These calculated values have been blurred a little, so none is exact

β-Ga2O3 (C2/m), Li on Ga's site next to N on O's site | approximate hybrid DFT (HSE06) | (0/−2) charge transition level above the VBM 2.46 eV
monoclinic HfO2 (P21/c), Nb on Hf's site next to Zr on Hf's site | approximate hybrid DFT (HSE06) | (+1/0) charge transition level below the CBM 1.6 eV
wurtzite GaN (P6$_3$mc, no. 186), $\mathrm{C_{N}}$-$\mathrm{Mg_{Ga}}$ complex | approximate hybrid DFT (HSE06) | binding energy of the complex (positive = bound) for $\mathrm{C_{N}}^{0}$ + $\mathrm{Mg_{Ga}}^{-1}$ ⇌ ($\mathrm{C_{N}}$–$\mathrm{Mg_{Ga}}$)$^{-1}$ 0 eV
4H-SiC, $\mathrm{As_{Si}}$-$\mathrm{O_{C}}$ complex | approximate hybrid DFT (HSE06) | binding energy of the complex (positive = bound) for n-type limit, E$_F$ = E$_c$ 1.8 eV
sapphire (Al$_2$O$_3$), $\mathrm{La_{Al}}$-$\mathrm{V_{O}}$ complex | approximate hybrid DFT (HSE06) | (+2/+1) charge transition level above the VBM 4.35 eV
monoclinic ordered Hf$_{0.5}$Zr$_{0.5}$O$_2$ (Pc, no. 7), $\mathrm{Al_{Hf}}$-$\mathrm{Ta_{Hf}}$ complex, ordered alloy structure | approximate hybrid DFT (HSE06) (remark: the host may rearrange around Al_Hf–Ta_Hf(+2)) | (+2/+1) charge transition level above the VBM 0.16 eV
h-BN (P6$_3$/mmc, no. 194), $\mathrm{B_{N}}$-$\mathrm{B_{N}}$ complex | approximate hybrid DFT (HSE06) | (−1/−2) charge transition level above the VBM 4.97 eV
m-ZrO$_2$, $\mathrm{Si_{Zr}}$-$\mathrm{O_{i}}$ complex | approximate hybrid DFT (HSE06) | binding energy of the complex (positive = bound) for $\mathrm{Si_{Zr}}^{0}$ + $\mathrm{O_{i}}^{-2}$ ⇌ ($\mathrm{Si_{Zr}}$–$\mathrm{O_{i}}$)$^{-2}$ 1.11 eV
monoclinic InGaZnO$_4$ (P2/m, no. 10), $\mathrm{W_{In}}$-$\mathrm{V_{Ga}}$ complex, ordered alloy structure | approximate hybrid DFT (HSE06) (remark: W_In–v_Ga can rearrange into a lower defect; W_In(+3) may not be converged; the host may rearrange around v_Ga(0); v_Ga can rearrange into a lower defect) | binding energy of the complex (positive = bound) for p-type limit, E$_F$ = E$_v$ -0.56 eV
low quartz (SiO$_2$), $\mathrm{C_{O}}$-$\mathrm{Na_{i}}$ complex | approximate hybrid DFT (HSE06) (remark: C_O–Na_i(+2) may not be converged; C_O–Na_i(+1) is lower with its parts further apart) | (+2/+1) charge transition level below the CBM 6.25 eV
alpha-quartz GeO$_2$ (P3$_1$21, no. 152), $\mathrm{F_{O}}$-$\mathrm{Y_{Ge}}$ complex | approximate hybrid DFT (HSE06) (remark: Y_Ge can rearrange into a lower defect) | binding energy of the complex (positive = bound) for $\mathrm{F_{O}}^{+1}$ + $\mathrm{Y_{Ge}}^{0}$ ⇌ ($\mathrm{F_{O}}$–$\mathrm{Y_{Ge}}$)$^{+1}$ 1.73 eV
wurtzite AlN (P6$_3$mc, no. 186), $\mathrm{B_{Al}}$-$\mathrm{Li_{Al}}$ complex | approximate hybrid DFT (HSE06) | binding energy of the complex (positive = bound) for E$_F$ = E$_v$ + E$_g$/2 0.46 eV